Estimated by a model fitted to DFT

Compound  Method  Remark  Work of separation [J/m²]
Rh(111) on MoO2(010) (tugarinovite structure)  ML-predicted r2SCAN+rVV10  this method has passed no lab check, and failed one on pairs that react  1.96
R-3c Ni3C(01-12)/P3221 SiO2(10-11) interface  ML-predicted r2SCAN+rVV10  this method failed a lab check: work of separation  2.3
P-421c Pd4S(100) on P63/mmc Zr(0001)  ML-predicted r2SCAN+rVV10  -  4.72
Pm-3m SrHg(110)/P63/mmc SrAgP(10-10) interface  ML-predicted r2SCAN+rVV10  this method failed a lab check: work of separation  1.06
Fd-3m HfMo2(100)/Ibam Ti6Ge5(010) interface  ML-predicted r2SCAN+rVV10  -  3.81
P63/mmc Co(0001)/P63/mmc Hf3Al3C5(0001) interface  ML-predicted r2SCAN+rVV10  -  3.5
I4/mmm TiAl3(001) on Pm-3n V3Ge(100)  ML-predicted r2SCAN+rVV10  -  3.63
Fm-3m Ir(111)/Pm-3m FeNi3(100) interface  ML-predicted r2SCAN+rVV10  -  5.32
R-3 CaMgC2O6(10-14)/Fm-3m Li3Sb(111) interface  ML-predicted r2SCAN+rVV10  -  0.85
P63/mmc VP(10-10)/R-3m MoB2(10-14) interface  ML-predicted r2SCAN+rVV10  -  2.56
Pm-3m HfIr3(111)/P-3m1 SrMg2As2(0001) interface  ML-predicted r2SCAN+rVV10  this method failed a lab check: work of separation  2.08
R-3m Y2C(10-14)/Fm-3m Pt(110) interface  ML-predicted r2SCAN+rVV10  -  4.46
Pm-3m Ni3Ge(110) on Pm-3m RuAl(110)  ML-predicted r2SCAN+rVV10  -  4.69
Pnnm RuSb2(010)/P-3m1 ZrS2(0001) interface  ML-predicted r2SCAN+rVV10  -  0.35
P63/mmc V2AlC(10-10)/P42/mnm IrO2(101) interface  ML-predicted r2SCAN+rVV10  -  3.27
P42/mnm MoO2(100)/Pn-3m Ag2O(100) interface  ML-predicted r2SCAN+rVV10  this method failed a lab check: work of separation  2.54
Pm-3m ThTe(111) on Fd-3m NdPt2(111)  ML-predicted r2SCAN+rVV10  -  3.55
P-3m1 SrMg2As2(0001)/R-3m KLaO2(10-14) interface  ML-predicted r2SCAN+rVV10  -  0.91
R-3c Ni3C(11-23)/Pnma Ni2Si(100) interface  ML-predicted r2SCAN+rVV10  -  3.89
C2/m Nb2Se(001)/Pm-3m SrHg(100) interface  ML-predicted r2SCAN+rVV10  -  1.28
Fd-3m Ge(100) on Pnma YCuS2(100)  ML-predicted r2SCAN+rVV10  -  0.86
Fm-3m PbS(110) on Pna21 ZnCl2(010)  ML-predicted r2SCAN+rVV10  -  0.65
CuPd(110) on TiSi-ended Ti5Si3(0001) (Mn5Si3 structure)  ML-predicted r2SCAN+rVV10  this method has passed no lab check, and failed one on pairs that react  3.79
MoN-terminated MoN(11−20)/Co(0001) interface  ML-predicted r2SCAN+rVV10  this method has passed no lab check, and failed one on pairs that react  3.54